Machine-learning estimates, not calculations

- β-Ga2O3 (C2/m), P_O-O_i pair: surrogate HSE06 complex binding energy for total charge +3 3.19 eV
- alpha-quartz SiO2, Se at a site normally held by O with Ge substituting for Si as its nearest neighbour: estimated HSE06 (remark: shallow levels aren't counted) 0/-1 level, VBM-referenced 6.79 eV
- diamond cubic Si (Fd-3m), palladium replacing a silicon atom next to a Fe_i interstitial: surrogate HSE06 (remark: shallow levels aren't counted) energy of the +1/0 transition above the valence band top 0.46 eV
- cuprite Cu2O, Ta_Cu substitutional defect adjacent to Si at a site normally held by O: ML-predicted HSE06 (remark: shallow levels aren't counted) (+2/+1) level measured from the valence band maximum 1.31 eV
- zinc-blende GaAs (F-43m), lithium interstitial beside an As_Ga substitution: ML-HSE06 fixed-charge binding energy (q = -1) 0.37 eV
- 4H-SiC, I on Si's site next to a vacancy of C: ML-predicted HSE06 equilibrium binding energy at mid-gap 3.56 eV
- α-Al2O3, complex of Li in place of one Al atom and Y at an Al site: ML-HSE06 (remark: shallow levels aren't counted) -1/-2 charge-state transition energy above the VBM 1.76 eV
- cubic Sc2O3 (Ia-3), Cr_i interstitial beside a Ca atom occupying a Sc site: surrogate HSE06 E_B (neutral) 4.13 eV